formula  symmetry  theory  cell volume per atom [Å³ per atom]
Nb12Zn7N20  P6_3/mmc  ML-r²SCAN  10.7